Estimated by a model fitted to DFT

When the Fe3O4(100) (Fd-3m)/Co2FeAl(110) (Fm-3m) interface is calculated with ML-predicted r2SCAN+rVV10, the work of separation is 2.4 J/m².
We ran ML-predicted r2SCAN+rVV10 on the CdSe(10-10) (P63mc)/SrCaSi(001) (Pnma) interface and found that its work of separation is 1.23 J/m².
We ran ML-predicted r2SCAN+rVV10 on the LaMg2(110) (Fd-3m)/SmRh(110) (Pm-3m) interface and found that its work of separation is 2.25 J/m².
We ran ML-predicted r2SCAN+rVV10 on the ScB12(110) (Fm-3m)/CdP2(110) (Pna21) interface (remark: this method failed a lab check: work of separation) and found that its work of separation is 1.96 J/m².
When the SnSe(010) (Cmcm)/SnO2(110) (P42/mnm) interface is calculated with ML-predicted r2SCAN+rVV10, the work of separation is 0.73 J/m².
We ran ML-predicted r2SCAN+rVV10 on the CdS(110) (F-43m)/Cu3TaSe4(110) (P-43m) interface and found that its work of separation is 0.74 J/m².
We ran ML-predicted r2SCAN+rVV10 on the Co2AlSi2(01-11) (P-3m1)/CoGe2(111) (Cmce) interface and found that its work of separation is 2.98 J/m².
We ran ML-predicted r2SCAN+rVV10 on the HfB2(11-20) (P6/mmm)/Cu(100) (Fm-3m) interface and found that its work of separation is 3.79 J/m².
When the Mo5Si3(101) (I4/mcm)/NbIr3(111) (Pm-3m) interface is calculated with ML-predicted r2SCAN+rVV10, the work of separation is 4.91 J/m².
We ran ML-predicted r2SCAN+rVV10 on the BeTe(111)B (F-43m)/Ba2NF(0001) (R-3m) interface and found that its work of separation is 1.02 J/m².
When the FeSn(0001) (P6/mmm)/CoSi(111) (P213) interface is calculated with ML-predicted r2SCAN+rVV10, the work of separation is 3.61 J/m².
When the TaB(111) (Cmcm)/Ac(111) (Fm-3m) interface is calculated with ML-predicted r2SCAN+rVV10, the work of separation is 2.72 J/m².
When the Ba2Nb5O9(001) (P4/mmm)/MoN(10-10) (P63mc) interface is calculated with ML-predicted r2SCAN+rVV10, the work of separation is 2.14 J/m².
We ran ML-predicted r2SCAN+rVV10 on Pm-3m HoTl(110) on R-3m Ge4As2Te7(0001) (remark: this method failed a lab check: work of separation) and found that its work of separation is 1.25 J/m².
We ran ML-predicted r2SCAN+rVV10 on the Pt(100) (Fm-3m)/ZnSiN2(100) (Pna21) interface (remark: this method failed a lab check: work of separation) and found that its work of separation is 2.63 J/m².
We ran ML-predicted r2SCAN+rVV10 on the SrHCl(001) (P4/nmm)/Sm2O2S(0001) (P-3m1) interface and found that its work of separation is 0.34 J/m².
We ran ML-predicted r2SCAN+rVV10 on the Pd(100) (Fm-3m)/ZnCl2(010) (Pna21) interface (remark: this method failed a lab check: work of separation) and found that its work of separation is 1.15 J/m².
We ran ML-predicted r2SCAN+rVV10 on the HfRu(100) (Pm-3m)/RbBr(110) (Fm-3m) interface (remark: this method failed a lab check: work of separation) and found that its work of separation is 0.71 J/m².
We ran ML-predicted r2SCAN+rVV10 on Pb(111) bonded to CaZrO3(001) (remark: this method failed a lab check: a work of adhesion's change between two substrates) and found that its work of separation is 0.53 J/m².
We ran ML-predicted r2SCAN+rVV10 on P213 PtAl(111) on I4/mmm In(101) and found that its work of separation is 2.43 J/m².
We ran ML-predicted r2SCAN+rVV10 on the TiSi2(010) (Cmcm)/CuMnAs(100) (P4/nmm) interface and found that its work of separation is 2.55 J/m².
We ran ML-predicted r2SCAN+rVV10 on the C(110) (Fd-3m)/RbHoO2(0001) (R-3m) interface and found that its work of separation is 0.44 J/m².
We ran ML-predicted r2SCAN+rVV10 on Fm-3m RaF2(111) on P-3m1 Ge2As2Te5(0001) and found that its work of separation is 0.76 J/m².
When Fm-3m Cs2ZrCl6(111) on P63mc CdSe(10-10) is calculated with ML-predicted r2SCAN+rVV10, the work of separation is 0.22 J/m².